Properties predicted by machine learning for known or invented materials

We ran ML-r2SCAN on Ge3Rh4Ga [R3m, no. 160] and found that its predicted E_gap is 0.00 eV.